Machine-learning estimates, not calculations

3C-SiC, interstitial Cr next to interstitial K / surrogate HSE06 (remark: shallow levels aren't counted) / transition level below conduction band (+2/+1) 0.71 eV